Machine-learning estimates for possibly hypothetical materials.

We ran ML-r²SCAN on Cr$_{3}$Sc on an amorphous Al$_{2}$O$_{3}$ substrate (remark: a learned potential made the glass) and found that its unrelaxed work of separation is 3.4 J/m².

We ran ML-r²SCAN on BaMg2ZnFe7Ge4 (C222) and found that its K$_{0}$ is 79 GPa.

When a (011)-oriented Ni$_{6}$Zn$_{5}$As surface (Immm) is calculated with ML-r²SCAN, the vacuum work function is 4.5 eV.

We ran ML-r²SCAN on Ag2W2O7 (C2/m) and found that its m$_{e}$* is 1.5 m_0.

When AlZnCu$_{4}$GeS$_{7}$ (C2/c) is calculated with ML-r²SCAN, the formation energy from the elements is -0.6 eV atom⁻¹.

We ran ML-r2SCAN+rVV10 with HSE06 band edges on P63/mmc Zn(0001) on F-43m SiC(110) (remark: this method failed a lab check) and found that its Φ$_{Bn}$ is 0.6 eV.

When Zn0.25Cd0.5Mg0.25Te/Hg0.625Zn0.375Te on CdTe(001) is calculated with ML-HSE06 + SOC (remark: this method failed a lab check), the VBO (Zn$_{0.25}$Cd$_{0.5}$Mg$_{0.25}$Te relative to Hg$_{0.625}$Zn$_{0.375}$Te) is -0.5 eV.

We ran ML-r²SCAN on a (110)-oriented NaAuS surface (C2/m) and found that its surface energy σ is 0.3 J/m².

We ran ML-r2SCAN+rVV10 on a Rh(111) contact to monolayer ZrNCl and found that its unrelaxed work of separation W$_{sep}$ is 0.5 J/m².

When a (332)-oriented Ru$_{2}$Ni surface (I4/mcm) is calculated with ML-GGA-PBEsol, the vacuum work function is 5.1 eV.

When a-Al–Ca–B–Si–O (18.3 at.% Al, 9.3 at.% Ca, 6.9 at.% B, 6.1 at.% Si and 59.3 at.% O) is calculated with ML-r2SCAN with HSE06's shift (remark: a learned potential made the glass; this method failed a lab check), the predicted band gap energy by the Tauc method is 6.2 eV.

When K(110) in contact with YF$_{3}$(111) (β-YF3 structure) is calculated with ML-r2SCAN+rVV10 (remark: this method failed a lab check), the W$_{sep}$ is 0.4 J/m².

When RaPa$_{2}$S$_{6}$ (P-31m) is calculated with ML-r2SCAN and r2SCAN+rVV10, the optical permittivity ε$_{opt}$ is 5.5.

When SrGa$_{2}$SiO$_{6}$ (P2$_{1}$/c) is calculated with ML-r²SCAN, the m$_{e}$* is 0.4 m_0.

When the interface of Al$_{0.5625}$Ga$_{0.4375}$As$_{0.9375}$P$_{0.0625}$ with Al$_{0.25}$In$_{0.75}$P, (001) orientation, at the in-plane lattice constant of GaAs is calculated with ML-HSE06 + SOC (remark: this method failed a lab check), the CBO (In$_{0.75}$Al$_{0.25}$P relative to Al$_{0.5625}$Ga$_{0.4375}$As$_{0.9375}$P$_{0.0625}$) is -0.1 eV.

We ran ML-r2SCAN+rVV10 with HSE06 band edges on the hexagonal CdSe(10-10)/monoclinic SrNb$_{2}$O$_{6}$(010) interface and found that its VBO (CdSe relative to SrNb$_{2}$O$_{6}$) is 2.4 eV.

We ran an ML model of a dielectric-dependent hybrid + SOC on PbZr0.5Hf0.5O3/NaNbO3 on LSAT(001) (remark: this method failed a lab check) and found that its VBO (PbZr$_{0.5}$Hf$_{0.5}$O$_{3}$ relative to NaNbO$_{3}$) is 1.2 eV.

When NbTiAs$_{2}$ (Pnma) is calculated with ML-r²SCAN, the room-temperature resistivity is 66 μΩ cm.

When TiCoO$_{3}$ (R-3) is calculated with ML-HSE06+D3, the formation energy from the elements is -2.5 eV atom⁻¹.

We ran ML-r2SCAN+rVV10 on NpBi$_{2}$RuO$_{8}$ (Pna2$_{1}$) and found that its m$_{e}$* is 5 m_0.

When Cd$_{2}$AgSiO$_{4}$ (Pc) is calculated with ML-r²SCAN, the shear modulus of elasticity is 24 GPa.

When NaAg$_{3}$P$_{4}$O$_{12}$ (Cmcm) is calculated with ML-r2SCAN and HSE06, the static dielectric constant ε$_{0}$ is 7.

When Na$_{8}$In$_{7}$GaF$_{32}$ (P1) is calculated with ML-r²SCAN, the m$_{e}$* is 0.6 m_0.

When a-SiSbTeSe (atomic ratio Si:Sb:Te:Se = 6:28:15:51) is calculated with ML-r2SCAN+D3 (remark: a learned potential made the glass), the predicted bandgap without tail states is 1.4 eV.

We ran ML-r2SCANh on Rb$_{2}$Sb$_{4}$O$_{11}$ (Pm) and found that its static dielectric constant ε$_{0}$ is 11.

When a (101)-oriented Ba$_{4}$P$_{2}$O surface (I4/mmm) (from the bulk band edges) is calculated with ML-r2SCAN+rVV10, the ionisation energy is 2.2 eV.

When the interface of Ga$_{0.9375}$In$_{0.0625}$As with Al$_{0.4375}$In$_{0.5625}$As, (001) orientation, at the in-plane lattice constant of InP is calculated with ML-HSE06 + SOC (remark: this method failed a lab check), the VBO (In$_{0.0625}$Ga$_{0.9375}$As relative to In$_{0.5625}$Al$_{0.4375}$As) is 0.4 eV.

We ran ML-HSE06 + SOC on the interface of MgTe$_{0.75}$S$_{0.25}$ with Cd$_{0.0625}$Mg$_{0.9375}$Se$_{0.375}$Te$_{0.625}$, (001) orientation, at the in-plane lattice constant of CdSe$_{0.625}$Te$_{0.375}$ (remark: this method failed a lab check) and found that its VBO (MgS$_{0.25}$Te$_{0.75}$ relative to Cd$_{0.0625}$Mg$_{0.9375}$Se$_{0.375}$Te$_{0.625}$) is 0.1 eV.

We ran ML-r2SCAN+rVV10 on cubic SrMg(100)/brownmillerite-type Ca$_{2}$Al$_{2}$O$_{5}$(110) (remark: this method failed a lab check) and found that its W$_{sep}$ is 1.5 J/m².

We ran ML-r2SCAN+rVV10 with HSE06 band edges on a PdBi$_{2}$ contact to monolayer h-BN (remark: this method failed a lab check) and found that its Φ$_{Bn}$ is 2.5 eV.

We ran ML-r2SCAN+rVV10 on a neutral Ga vacancy in Bi$_{2}$Ga$_{4}$S$_{9}$ (P-62c) (Ga-rich) and found that its formation enthalpy is 3.8 eV.

When a-Si–In–O–N (34.1 at.% Si, 5.1 at.% In, 30.4 at.% O and 30.4 at.% N) is calculated with ML-r²SCAN (remark: a learned potential made the glass), the static dielectric constant is 8.